Within ML-DFT-r2SCAN, a dilute Ge solute in Nb is found to have a heat of solution with respect to the pure elemental solute of -1.02 eV. Within ML-r²SCAN+rVV10, SrZnBiSb (I4/mmm) is found to have a ΔE<sub>f</sub> of -0.62 eV per atom. Within ML-DFT-r2SCAN, RhBF6 (P-1) is found to have an electron effective mass m* of 5.7 m_e. a film of fcc Co(100) on MgO(100) was studied in ML-r²SCAN+rVV10 (remark: this method failed a lab check), where its work of separation equals 0.97 J m-2. Within ML-DFT-r2SCAN, a solid solution of zinc in platinum at a temperature of 850 K is found to have a free energy of grain boundary segregation of 0.02 eV. Within ML-DFT-r2SCAN, a largely disordered PtTi electrode on a-Al<sub>2</sub>O<sub>3</sub> (remark: a learned potential made the glass) is found to have a work of separation W<sub>sep</sub> without relaxation of 3.52 J m-2. melt-quenched amorphous HfSrLaO<sub>x</sub> (Hf:Sr:La = 74:19:7) was studied in ML-r²SCAN+rVV10 (remark: a learned potential made the glass), where its E-modulus equals 115 GPa. Within ML-DFT-r2SCAN, Hf<sub>3</sub>Zr<sub>4</sub>Hg<sub>4</sub>B<sub>12</sub> (Pm, #6) is found to have a ΔE<sub>f</sub> of -0.79 eV per atom.